These calculated values have been blurred a little, so none is exact.

Property: ideal work of separation; system: Nb(110)/YGa₂(101̄1); approximate r2SCAN+rVV10 value: 3.3 J m⁻².
The approximate r2SCAN+rVV10 functional places the ideal work of separation for Ag₂SiS₃(101̄)/Si(111) at 2.16 J m⁻².
Approximate r2SCAN+rVV10 | hexagonal CdSe(101̄0)/Mg₃Sb₂(101̄1) | ideal work of separation | about 0.5 J m⁻²
With the approximate r2SCAN+rVV10 functional, the ideal work of separation for TaN(101̄1) [P6̄m2]/rhombohedral MoS₂(0001) (remark: this method failed a lab check: work of separation) works out to 2.01 J m⁻².
